Calculated results with some random noise added

bixbyite In2O3, Sn occupying one In site adjacent to the O_i defect | approximate HSE06 | energy of the +1/-1 transition below the conduction band bottom: 0.59 eV
HfSiO4 (I41/amd), Si_Hf-V_Hf complex | approximate HSE06 (remark: Si_Hf–v_Hf(-4) may not be converged) | -2/-4 level below the conduction band minimum: 5.43 eV